Surrogate-model predictions

compound; functional; remark; ideal work of separation [J/m²]
P63/mmc Mg(0001) on Cmcm CaAg(001); estimated r2SCAN+rVV10; -; 1.38
cubic Fe(100) on monoclinic As2Te3(001); estimated r2SCAN+rVV10; this method failed a lab check: work of separation; 2.46
tetragonal TiAl(001) on L10 NbIr(110); estimated r2SCAN+rVV10; -; 5.81
I-4 Zr3Te(100) on P4/nmm AgLaOS(001); estimated r2SCAN+rVV10; this method failed a lab check: work of separation; 2.86
L12 CuAu3(100) on hexagonal Tc(10-10); estimated r2SCAN+rVV10; -; 3.94
NiAs-type RhTe(10-11) on cubic Si(111); estimated r2SCAN+rVV10; this method failed a lab check: work of separation; 2.98
cubic Li2S(111) on cubic RuGe(100); estimated r2SCAN+rVV10; -; 0.99
Pnma Ni2Si(101) on R-3m Ge4As2Te7(0001); estimated r2SCAN+rVV10; this method failed a lab check: work of separation; 1.35